Estimates, from a fitted model

# ML-estimated band gap [eV]; ML-estimated atomic volume [Å³]; ML-estimated heat of formation [eV atom⁻¹]; ML-estimated ε_0; ML-estimated bulk modulus K [GPa]
Te2Mo0.3W0.7 | 0.27 25.4 -0.18 18.1 35
Ga1.4In0.6Te3 | 1.09 32.3 -0.51 14.0 29
CsAg2BSe6 | 1.95 26.7 -0.38 10.0 21
Bi13Cs9S24 | 1.31 31.5 -0.72 42.3 26
Ba0.1Sr0.9TiO3 (P4mm) | 3.29 12.06 -3.47 579 150
SbGe | 0.63 26.3 -0.02 20.5 41
KIn(PTe3)2 | 1.29 32.8 -0.32 15.3 19
Nd0.05La0.95ZnPO (P4/nmm) | 1.65 18.11 -2.06 23.4 80
LiH4ClO2 | 7.10 10.67 -1.31 5.9 21
Cd0.15Hg0.85Te | 0.14 33.6 -0.21 19.1 43
CoO0.8S0.2 | 1.92 10.73 -1.09 15.0 140
CsAu0.95Ca0.05Br3 (I4/mmm) | 1.52 35.1 -1.03 12.1 16
Ca6Al2SnSe11 | 2.38 25.8 -1.65 12.0 41
Li0.9Tl0.1Cl (Fm-3m) | 6.50 18.96 -1.96 14.9 29
Al0.04In0.96N | 1.05 15.19 -0.14 12.6 130
Cd0.97Zn0.03Te | 1.52 33.1 -0.51 10.2 41
CoC2(SO)2 | 2.83 16.69 -0.60 5.8 21
Sc3VBP3O16 | 3.70 12.10 -3.00 9.7 90
FeHg2SbCl4 | 2.06 26.6 -0.79 13.7 24
Bi2Na0.97Li0.03O5 | 2.02 14.09 -1.18 17.5 80
Sr2CCl2O2 (C2/m) | 5.17 19.55 -2.59 7.9 43
InSb(TeO4)2 | 3.77 13.99 -1.43 16.5 54
HfSe0.74O1.26 | 2.75 15.19 -3.01 17.9 150
Zn1.98Cu0.02CdI4 | 3.19 36.1 -0.71 7.5 16
K4GeBr6 | 3.78 33.7 -1.61 7.2 13
CsICl4 | 2.45 33.9 -1.06 5.5 9
LiS6H3Se2 | 2.52 18.88 -0.20 7.7 13
BaInNaS3 | 3.16 26.3 -1.53 11.5 35
PbS0.9993I0.0007 | 0.39 26.2 -0.51 199 54
CoSb2.81Al0.19 | 0.22 22.0 -0.17 35.1 100
Ni0.1Ca1.9PbO4 | 2.69 13.59 -2.36 14.5 120
PrHo3Se6 | 1.53 25.7 -2.12 18.2 68